Machine-learning estimates, not calculations

## diamond cubic Si in Fd-3m, complex of P at a site normally held by Si and one Be atom in an interstitial position at nearest-neighbour separation
estimated HSE06 results
binding energy (Fermi level at mid-gap): 0.28 eV

## monoclinic HfO2, copper replacing a hafnium atom next to a silicon atom occupying a hafnium site
estimated HSE06 results
remark: shallow levels aren't counted
(-2/-3) level measured from the valence band maximum: 3.12 eV

## ZnO in P63mc, Ti migration by the vacancy mechanism, wurtzite, on Zn's site, paired with a vacancy of Zn, charge 0
ML-r2SCAN results
migration barrier: 1.46 eV

## alpha-SnO in P4/nmm, tin interstitial beside sodium at a tin site
ML-HSE06 results
binding energy (positive if they attract) (Na_Sn(-1) + Sn_i(+2) → Na_Sn–Sn_i(+1)): 1 eV